Estimated by a model fitted to DFT

| crystal | theory | remark | work of separation [J/m2] |
|---|---|---|---|
| cubic YbHg(100)/NiAs-type RhTe(101̄1) junction | ML-predicted r2SCAN+rVV10 | - | 2.6 |
| rhombohedral RbLaO₂(0001)/zircon-type YVO₄(100) junction | ML-predicted r2SCAN+rVV10 | - | 0.5 |
| Pm-3n Cr3Si(100) on Fm-3m La(111) | ML-predicted r2SCAN+rVV10 | - | 3.3 |
| orthorhombic AlTaO₄(010)/orthorhombic Te₂SO₇(010) junction | ML-predicted r2SCAN+rVV10 | - | 0.3 |
| body-centered cubic Ra(110)/cubic VN(100) junction | ML-predicted r2SCAN+rVV10 | - | 1.1 |
| P21/m NbSe3(001) on Pnma NiGe(011) | ML-predicted r2SCAN+rVV10 | - | 0.9 |
| cubic SrTl(110)/cubic ZnSe(110) junction | ML-predicted r2SCAN+rVV10 | this method failed a lab check: work of separation | 1.1 |
| Im-3m Fe(110) on Fm-3m LiH(100) | ML-predicted r2SCAN+rVV10 | this method failed a lab check: work of separation | 1.3 |